Properties predicted by machine learning for materials that may not exist:

ML-HSE06 run on Ba4Cd2Cu3O9 [I-42m], interstitial Cd (remark: further charges may be stable) finished: E(+/0) - E_VBM = 1.78 eV